Estimates, from a fitted model

# ML-estimated static dielectric constant ε(0); ML-estimated bulk modulus [GPa]; ML-estimated thermal conductivity [W/(cm K)]; ML-estimated average atomic volume [Å³]; ML-estimated formation enthalpy [eV/atom]
Na2NiTiO4: 13 110 0.039 10.93 -2.32
V2Zn2Co2O9: 11 130 0.023 11.21 -1.98
Ba2Nb2O7: 52 90 0.013 14.53 -3.18
RuRhF6: 5.8 38 0.036 12.19 -1.80
Cu3Mn2Mo6O18: 14 120 0.026 12.03 -1.84
Sm1.9Er0.1Ir2O7: 16 200 0.034 12.31 -2.31
Ba0.64Sr0.36MnO3: 34 120 0.022 12.64 -2.57
NiBi2O4: 20 66 0.020 14.70 -1.27